* CaB$_2$C$_2$ (No. 140), Si substituting for B ($\mathrm{Si_{B}}$): ML-DD-RSH-CAM (remark: further charges may be stable) trap level E$_t$ − E$_v$ (1+/0) 1.0 eV